Estimated by a model fitted to DFT

estimated r2SCAN+rVV10 gives CuPd(110) on Si-terminated Ti₃SiC₂(0001) (312 MAX type) (remark: this method has passed no lab check, and failed one on pairs that react) an ideal work of separation (W_sep) of 4.1 J m-2. estimated r2SCAN+rVV10 gives the trigonal SiTe₂(01-11)/orthorhombic PtGe(001) interface a separation work of 1.1 J m-2. estimated r2SCAN+rVV10 gives Pnnm Pd2B(101) on P-3m1 SnSe2(0001) (remark: this method failed a lab check: work of separation) a separation work of 0.9 J m-2. estimated r2SCAN+rVV10 gives the cubic CuAu₃(100)/cubic AgBr(100) interface (remark: this method failed a lab check: work of separation) a separation work of 1.3 J m-2. estimated r2SCAN+rVV10 predicts that the cubic Ir(100)/cubic ZnGa₂O₄(100) interface (remark: this method failed a lab check: work of separation) has a separation work of 2.4 J m-2. estimated r2SCAN+rVV10 predicts that the cubic CdTe(111)B/trigonal BaMg₂As₂(0001) interface has a separation work of 0.8 J m-2. estimated r2SCAN+rVV10 gives Pt(111) on WC-ended W2C(110) (ζ-Fe2N structure) (remark: this method has passed no lab check, and failed one on pairs that react) an ideal work of separation (W_sep) of 4.6 J m-2. estimated r2SCAN+rVV10 predicts that the trigonal Ti₆O(10-10)/hexagonal ZnO(10-10) interface (remark: this method failed a lab check: work of separation) has a separation work of 3.4 J m-2. estimated r2SCAN+rVV10 predicts that the cubic Cu(110)/cubic LuMg(100) interface has a separation work of 3.7 J m-2. estimated r2SCAN+rVV10 gives Y(0001) on La-terminated La₂SiO₅(010) (X1 oxyorthosilicate type) (remark: this method failed a lab check: a work of adhesion's change between two substrates) an ideal work of separation (W_sep) of 1.4 J m-2. estimated r2SCAN+rVV10 gives the tetragonal BiOBr(001)/tetragonal SnF₄(001) interface a separation work of 0.2 J m-2. estimated r2SCAN+rVV10 gives the cubic HfIr₃(111)/cubic HfW₂(111) interface a separation work of 6 J m-2. estimated r2SCAN+rVV10 gives Co(0001) on Mo₂C(110) (ζ-Fe2N type) (remark: this method has passed no lab check, and failed one on pairs that react) an ideal work of separation (W_sep) of 3.9 J m-2. estimated r2SCAN+rVV10 gives the hexagonal Hf₅Ge₃(10-11)/tetragonal ZrAl₃(101) interface a separation work of 2.9 J m-2. estimated r2SCAN+rVV10 gives Fe(110) on Sc2Si2O7(110) (thortveitite structure) (remark: this method failed a lab check: a work of adhesion's change between two substrates) an ideal work of separation (W_sep) of 1.2 J m-2. estimated r2SCAN+rVV10 gives the trigonal PtSe₂(0001)/orthorhombic ZrGe₂(001) interface a separation work of 0.8 J m-2. estimated r2SCAN+rVV10 predicts that the cubic V₃Ge(100)/tetragonal Hf₂Si(001) interface has a separation work of 4.4 J m-2. estimated r2SCAN+rVV10 predicts that Ca(111) on NaCl(110) (rock salt structure) (remark: this method failed a lab check: a work of adhesion's change between two substrates) has an ideal work of separation (W_sep) of 0.5 J m-2. estimated r2SCAN+rVV10 gives the hexagonal TaGe₂(10-10)/orthorhombic ScGe₂(010) interface a separation work of 2.6 J m-2. estimated r2SCAN+rVV10 gives the SnSe(100) (Pnma)/cubic ThO₂(111) interface a separation work of 0.5 J m-2. estimated r2SCAN+rVV10 gives Pm-3m ErMg(100) on R-3m Bi(0001) a separation work of 1.9 J m-2. estimated r2SCAN+rVV10 predicts that the hexagonal Co(0001)/tetragonal Sr₄P₂O(101) interface (remark: this method failed a lab check: work of separation) has a separation work of 1.7 J m-2. estimated r2SCAN+rVV10 gives the tetragonal BaNb₇O₉(001)/cubic MgCu₂(110) interface a separation work of 1.5 J m-2. estimated r2SCAN+rVV10 predicts that Be(0001) on MoSi₂(110) (molybdenum disilicide type) (remark: this method has passed no lab check, and failed one on pairs that react) has an ideal work of separation (W_sep) of 2.8 J m-2. estimated r2SCAN+rVV10 predicts that the trigonal Ti₆O(0001)/hexagonal Pt₂B(0001) interface has a separation work of 5.9 J m-2. estimated r2SCAN+rVV10 gives the orthorhombic SrIn₂O₄(100)/trigonal TiS₂(0001) interface a separation work of 0.5 J m-2. estimated r2SCAN+rVV10 gives the orthorhombic NiB(010)/hexagonal ZrTe(11-20) interface a separation work of 1.8 J m-2. estimated r2SCAN+rVV10 gives the trigonal AgScSe₂(10-10)/HfO₂(001) (Pbca) interface a separation work of 1.2 J m-2. estimated r2SCAN+rVV10 predicts that the orthorhombic BaI₂(100)/tetragonal ZnAl₂Se₄(100) interface has a separation work of 0.7 J m-2. estimated r2SCAN+rVV10 gives the tetragonal IrO₂(110)/tetragonal Co₂B(101) interface a separation work of 2.9 J m-2. estimated r2SCAN+rVV10 gives the monoclinic Nb₆C₅(021)/tetragonal CoPt(001) interface a separation work of 3.7 J m-2. estimated r2SCAN+rVV10 gives the hexagonal MgB₂(10-10)/orthorhombic As₂SO₆(001) interface (remark: this method failed a lab check: work of separation) a separation work of 1.1 J m-2.